Estimated by a model fitted to DFT

{"formula": "Ga(010) on BeAl2O4(100) (olivine structure)", "xc": "ML-r2SCAN+rVV10", "remark": "this method failed a lab check: a work of adhesion's change between two substrates", "ideal work of separation [J/m2]": 1.4}
{"formula": "Pcca BiGaO3(100) on Pnma Sr2Si(100)", "xc": "ML-r2SCAN+rVV10", "ideal work of separation [J/m2]": 1.6}
{"formula": "Au (100) on top of Ta2B (211)", "xc": "ML-r2SCAN+rVV10", "ideal work of separation [J/m2]": 3.6}
{"formula": "P63/mmc Ta2GaC(0001) on Fm-3m ZrO2(111)", "xc": "ML-r2SCAN+rVV10", "remark": "this method failed a lab check: work of separation", "ideal work of separation [J/m2]": 2.1}
{"formula": "P63/m Nb3S4(10-10) on C2/m MgV2O6(001)", "xc": "ML-r2SCAN+rVV10", "remark": "this method failed a lab check: work of separation", "ideal work of separation [J/m2]": 1.7}
{"formula": "ZnSiO3 (100) on top of RuAs2 (010)", "xc": "ML-r2SCAN+rVV10", "ideal work of separation [J/m2]": 0.8}
{"formula": "Mo2N (100) on top of TiTe2 (0001)", "xc": "ML-r2SCAN+rVV10", "ideal work of separation [J/m2]": 1.1}
{"formula": "ZnSnO3 (11-20) on top of LaCrO3 (100)", "xc": "ML-r2SCAN+rVV10", "ideal work of separation [J/m2]": 3.2}
{"formula": "Cmcm Zr3AlN(001) on Pm-3m NdB6(111)", "xc": "ML-r2SCAN+rVV10", "ideal work of separation [J/m2]": 2.5}
{"formula": "P-6m2 MoC(10-10) on Pnma ThSe2(101)", "xc": "ML-r2SCAN+rVV10", "remark": "this method failed a lab check: work of separation", "ideal work of separation [J/m2]": 1.1}
{"formula": "NiSb (0001) on top of ZnSiO3 (100)", "xc": "ML-r2SCAN+rVV10", "remark": "this method failed a lab check: work of separation", "ideal work of separation [J/m2]": 1.7}
{"formula": "PtCoO2 (0001) on top of Ni2B (101)", "xc": "ML-r2SCAN+rVV10", "ideal work of separation [J/m2]": 5.5}
{"formula": "YH2 (111) on top of Zr3O (0001)", "xc": "ML-r2SCAN+rVV10", "ideal work of separation [J/m2]": 2.1}
{"formula": "Pt (100) on top of PtCoO2 (0001)", "xc": "ML-r2SCAN+rVV10", "ideal work of separation [J/m2]": 5.2}
{"formula": "Ta2Si (101) on top of K2HgO2 (001)", "xc": "ML-r2SCAN+rVV10", "remark": "this method failed a lab check: work of separation", "ideal work of separation [J/m2]": 1.6}
{"formula": "Cu2HgSiS4 (010) on top of CaCN2 (11-20)", "xc": "ML-r2SCAN+rVV10", "ideal work of separation [J/m2]": 0.5}
{"formula": "LiPd (10-10) on top of SrCN2 (11-20)", "xc": "ML-r2SCAN+rVV10", "remark": "this method failed a lab check: work of separation", "ideal work of separation [J/m2]": 1.1}
{"formula": "SiTe2 (0001) on top of tetragonal MoO2 (001)", "xc": "ML-r2SCAN+rVV10", "ideal work of separation [J/m2]": 0.9}
{"formula": "V (110) on top of Cs (100)", "xc": "ML-r2SCAN+rVV10", "ideal work of separation [J/m2]": 0.7}
{"formula": "Ti2Se (100) on top of InAs (110)", "xc": "ML-r2SCAN+rVV10", "remark": "this method failed a lab check: work of separation", "ideal work of separation [J/m2]": 2.1}
{"formula": "TmTl (110) on top of ScAlO3 (001)", "xc": "ML-r2SCAN+rVV10", "remark": "this method failed a lab check: work of separation", "ideal work of separation [J/m2]": 2}
{"formula": "Cu2ZnSiTe4 (103) on top of hexagonal MoTe2 (0001)", "xc": "ML-r2SCAN+rVV10", "ideal work of separation [J/m2]": 0.3}
{"formula": "NbGa3 (001) on top of NiSi (011)", "xc": "ML-r2SCAN+rVV10", "ideal work of separation [J/m2]": 2.9}
{"formula": "LaGa2 (0001) on top of Ti3Al (10-10)", "xc": "ML-r2SCAN+rVV10", "ideal work of separation [J/m2]": 3.4}
{"formula": "NbPd3 (001) on top of CaZnF4 (001)", "xc": "ML-r2SCAN+rVV10", "remark": "this method failed a lab check: work of separation", "ideal work of separation [J/m2]": 1.8}
{"formula": "Sb (0001) on top of WSe2 (0001)", "xc": "ML-r2SCAN+rVV10", "remark": "this method failed a lab check: work of separation", "ideal work of separation [J/m2]": 0.3}
{"formula": "B-terminated AlB2 (0001)–Cu3Au (111) interface", "xc": "ML-r2SCAN+rVV10", "remark": "this method has passed no lab check, and failed one on pairs that react", "ideal work of separation [J/m2]": 2.8}
{"formula": "NbIr3 (100) on top of ZnSe (110)", "xc": "ML-r2SCAN+rVV10", "remark": "this method failed a lab check: work of separation", "ideal work of separation [J/m2]": 2.2}
{"formula": "HfSi (111)–Ba (110) interface", "xc": "ML-r2SCAN+rVV10", "remark": "this method has passed no lab check, and failed one on pairs that react", "ideal work of separation [J/m2]": 1.6}
{"formula": "TaC (001)–Ca (001) interface", "xc": "ML-r2SCAN+rVV10", "remark": "this method has passed no lab check, and failed one on pairs that react", "ideal work of separation [J/m2]": 1.5}
{"formula": "trigonal SiO2 (10-10) on top of FeP2 (001)", "xc": "ML-r2SCAN+rVV10", "ideal work of separation [J/m2]": 2.8}
{"formula": "Pa (110) on top of LiZn (100)", "xc": "ML-r2SCAN+rVV10", "ideal work of separation [J/m2]": 2.7}